ML-r2SCAN meta-GGA gives (Lu,Y)Ox-inserted amorphous SiO₂/HfO₂ (inserted cations: 75% Lu, 25% Y) (remark: a learned potential made the glass; this method failed a lab check; the HfO2 is largely crystalline) a threshold shift of -0.270 V.